| Crystal | Theory | Remark | W_sep (unrelaxed) [J m-2] |
|---|---|---|---|
| Tc₃Y/a-HfSiO₄ | ML-r2SCAN | a learned potential made the glass | 2.3 |
| BiTi/a-ZrO₂, with 2 interfacial O atoms per nm² | ML-r2SCAN | a learned potential made the glass | 2.5 |
| crystalline MoC/a-SiO₂ | ML-r2SCAN | a learned potential made the glass | 0.7 |
| Ni₃Y/a-Al₂O₃ | ML-r2SCAN | a learned potential made the glass | 2.4 |